1. interface of Hg0.6875Zn0.1875Cd0.125Te with Mg0.6875Cd0.3125Te on a (001) CdSe0.375Te0.625 substrate: ML-HSE06+SOC (remark: this method failed a lab check) valence band lineup (first layer measured from the second layer) 0.80 eV
2. Rb2SnS3 [C2/m]: ML-r2SCAN+rVV10 (remark: without LO-TO splitting) highest Γ-point phonon frequency 380 cm^-1
3. MgTb2Si2O8 [P-1], Tb antisite on the Si site: ML-DD-RSH-CAM (remark: further charges may be stable; 4f levels left out) (+/0) level relative to the valence band maximum 1.80 eV
4. Cr [Im-3m], dilute Au solute: ML-r2SCAN solution enthalpy referenced to the pure solute element 1.01 eV